Estimates, from a fitted model

# ML-estimated enthalpy of formation ΔH_f [eV/atom]
Ge(ClO$_3$)$_2$ | -0.42
F$_4$KRh | -2.28
Er2W3Au2Se2O19 | -1.88
Cs$_2$SnI$_{5.8}$Cl$_{0.2}$ | -1.09
NaAgS | -0.70
CoI$_3$ | -0.26
Cu$_5$Ag | 0.02